| formula | functional | remark | W_sep [J/m2] |
|---|---|---|---|
| YSi₂(101̄1) [P6/mmm]/Al₂O₃(0001) [R3̄c] interface | ML-r²SCAN+rVV10 | this method failed a lab check | 1.12 |
| Pmn21 Cu2MgSiS4(010) on F-43m BP(110) | ML-r²SCAN+rVV10 | this method failed a lab check | 0.65 |
| GeAsSe(001) [Pnna]/CdSe(112̄0) [P6₃mc] interface | ML-r²SCAN+rVV10 | this method failed a lab check | 0.23 |
| TiSi(210) [Pnma]/V₃B₂(100) [P4/mbm] interface | ML-r²SCAN+rVV10 | this method failed a lab check | 4.05 |